Estimates from a network trained on simulations for known or invented materials.

Pd4H (space group I4/m), (110) surface by ML-r2SCAN → work function 4.87 eV